Surrogate-model predictions

BAs(100)/InSb(100) junction; estimated r²SCAN+rVV10; work of separation: 1.13 J/m2
Imm2 SrSi6N8(100) on Pn-3m SiC2N4(100); estimated r²SCAN+rVV10; work of separation: 1.76 J/m2